Surrogate-model predictions

C in Fd-3m, S on C's site next to interstitial Co | ML-estimated HSE06 (remark: shallow levels aren't counted) | E(+2/+1) − E_VBM 1.52 eV
CdTe in F-43m, interstitial S carrying total charge 0, zinc-blende | ML-estimated r2SCAN | long-range migration barrier 0.54 eV
alpha-quartz SiO2, nearest-neighbour pair of one Be atom in place of a host Si atom and the Si monovacancy | estimated HSE06 (remark: shallow levels aren't counted) | CBM-referenced depth of ε(-2/-4) 2.12 eV
cubic Y2O3 in Ia-3, Zr-on-Y substitution and S on the O sublattice on neighbouring sites | ML-estimated HSE06 (remark: shallow levels aren't counted) | thermodynamic charge transition level (0/-1) from the valence band 5.18 eV
α-Al2O3 in R-3c, Li substituting for Al immediately neighbouring the Sb-on-Al substitution | estimated HSE06 | reaction energy gain for Li_Al(-2) + Sb_Al(0) → Li_Al–Sb_Al(-2) 0.33 eV
β-Ga2O3 in C2/m, Fe-on-Ga substitution and a single Co interstitial on neighbouring sites | estimated HSE06 (remark: shallow levels aren't counted) | +2/+1 thermodynamic level (from VBM) 2.46 eV
Si-I, Co interstitial in the first coordination shell of Ag at a site normally held by Si | ML-predicted HSE06 (remark: shallow levels aren't counted) | +1/0 level, VBM-referenced 0.39 eV
m-ZrO2, nearest-neighbour configuration of C at a site normally held by O and S at a site normally held by O | ML-HSE06 | complex binding energy, C_O(-2) + S_O(0) → C_O–S_O(-2) 0.15 eV